## C11H14SnNO2 [P-1]
ML-r2SCAN + spin-orbit coupling results
coefficient α of the linear-in-k spin splitting in the conduction band: 0.0000 eV Å

## SrSnO2 [Cm]
ML-HSE06 results
estimated min. direct gap (incl. SOC): 2.07 eV

## La4Mg3O4S4 [I-42m]
ML-r²SCAN results
minimum plasma frequency: 0.26 eV

## BaSr4Ag [P2_1/m]
ML-r²SCAN results
formation energy per atom including spin-orbit coupling: -0.05 eV atom⁻¹

## Ba3Sr3Hf2Zr4N12 [C2/m]
ML-HSE06 results
estimated min. direct gap (incl. SOC): 1.31 eV

## SrRh2Ga2 [I4/mmm]
ML-r²SCAN results
interband contribution to ε2 at 0.5 eV: 48

## Pnma Sb2Se3(101) on P63mc InN(0001)B, fit 2
ML-r2SCAN+rVV10 results
smallest cross-interface atomic separation: 1.97 Å

## AgMg3Sc [Pnnm]
ML-r²SCAN results
(ρλ)_max (worst transport axis): 22.4 ×10⁻¹⁶ Ω m²

## LaAgZn [Ima2]
ML-r²SCAN results
interband contribution to ε2 at 0.75 eV: 66

## Y3AgAu2V2Al [Amm2]
ML-r²SCAN results
minimum unscreened plasma energy over polarizations: 1.69 eV

## Zn8Ti7SiN16 [P1]
ML-r²SCAN results
max. thickness-mode k²: 0.77 %

## LaS2 [P21/c], at 300 K
ML-r²SCAN results
median lifetime of heat-carrying phonons: 8.5 ps

## Ca2LaBiO6 [R-3]
ML-r²SCAN results
energy of the next conduction band above the lowest one: 2.71 eV

## Pd9Cu2In [P4/mmm]
ML-r²SCAN results
T_vis of a 10 nm film: 25.6 %

## Pt5Cu6 [Immm]
ML-r²SCAN results
C66: 83.1 GPa

## Mg3RhIn [Cmcm]
ML-r²SCAN results
transverse elastic wave velocity vt: 2.50 km/s